Machine-learning estimates, not calculations

crystal & functional & remark & work of separation [J m⁻²] \\
\hline
I41md NbAs(001) on I4/mmm In(101) & surrogate r2SCAN+rVV10 & - & 3.01 \\
tantalum nitride (10$\bar{1}$0) (P$\bar{6}$m2)/zinc indium selenide (100) (I$\bar{4}$) & surrogate r2SCAN+rVV10 & this method failed a lab check: work of separation & 0.27 \\